Rough figures, taken from calculations and perturbed at random

HfO2 [Pca21], La on Hf's site next to N on O's site; approximate DFT-HSE06; binding energy (positive if they attract) (La_Hf(-1) + N_O(-1) → La_Hf–N_O(-2)): -0.28 eV
beta-Ga2O3 [C2/m], S on O's site next to Ti on Ga's site; approximate DFT-HSE06; binding energy (positive if they attract) (between neutral defects): -0.38 eV
zinc-blende GaAs [F-43m], Cu on Ga's site next to N on As's site; approximate DFT-HSE06; binding energy (positive if they attract) (Cu_Ga(-2) + N_As(0) → Cu_Ga–N_As(-2)): 0.24 eV
beta-SiC, substitutional boron on the silicon site neighboring the silicon vacancy (BSi–VSi); approximate DFT-HSE06 (remark: B_Si–v_Si(0) can rearrange into a lower defect; B_Si–v_Si can rearrange into a lower defect; v_Si can rearrange into a lower defect); binding energy (positive if they attract) (Fermi level at mid-gap): 0.34 eV
HfZrO<sub>4</sub> [Pc, No. 7], substitutional aluminum on the zirconium site neighboring substitutional carbon on the oxygen site (AlZr–CO), modeled as an ordered alloy; approximate DFT-HSE06; binding energy (positive if they attract) (Al_Zr(-1) + C_O(-2) → Al_Zr–C_O(-3)): -0.17 eV
diamond-cubic Ge [Fd-3m, No. 227], substitutional boron neighboring substitutional gallium (BGe–GaGe); approximate DFT-HSE06; binding energy (positive if they attract) (Fermi level at mid-gap): -0.63 eV
wurtzite GaN, substitutional calcium on the gallium site neighboring the gallium vacancy (CaGa–VGa); approximate DFT-HSE06 (remark: the host may rearrange around Ca_Ga–v_Ga(0); Ca_Ga–v_Ga can rearrange into a lower defect); binding energy (positive if they attract) (Ca_Ga(-1) + v_Ga(+1) → Ca_Ga–v_Ga(0)): 1.43 eV
Si-I, substitutional sulfur neighboring interstitial silicon (S<sub>Si</sub>–Si<sub>i</sub>); approximate DFT-HSE06 (remark: S_Si–Si_i(0) has rearranged away from the named sites); binding energy (positive if they attract) (between neutral defects): 4.55 eV
zincite (ZnO), substitutional magnesium on the zinc site neighboring substitutional tin on the zinc site (MgZn–SnZn); approximate DFT-HSE06; binding energy (positive if they attract) (Fermi level at the valence band's top): -0.25 eV
rhombohedral LaAlO<sub>3</sub>, substitutional calcium on the lanthanum site neighboring the aluminum vacancy (CaLa–VAl); approximate DFT-HSE06; binding energy (positive if they attract) (Fermi level at mid-gap): -0.4 eV
bixbyite In<sub>2</sub>O<sub>3</sub> [Ia-3, No. 206], substitutional silicon on the indium site neighboring substitutional titanium on the indium site (SiIn–TiIn); approximate DFT-HSE06; binding energy (positive if they attract) (Fermi level at mid-gap): 0.15 eV